Rough figures, taken from calculations and perturbed at random.

The work of separation obtained with approximate r2SCAN+rVV10 for Fm-3m NiSi2(111) on I4/mmm Ca4As2O(001) (remark: this method failed a lab check: work of separation) is about 0.9 J/m².
Q: What is the approximate r2SCAN+rVV10 work of separation for the TiGe2(111) (Fddd)/6H SiC(10-10) interface (remark: this method failed a lab check: work of separation)? A: 3.09 J/m².
For the Ti5Si3(10-10) (P63/mcm)/ZrB2(10-11) (P6/mmm) interface, approximate r2SCAN+rVV10 gives the work of separation as about 4.39 J/m².
In this work, the work of separation for the ScS(100) (Fm-3m)/NaF(100) (Fm-3m) interface (remark: this method failed a lab check: work of separation) at the approximate r2SCAN+rVV10 level is about 0.29 J/m².
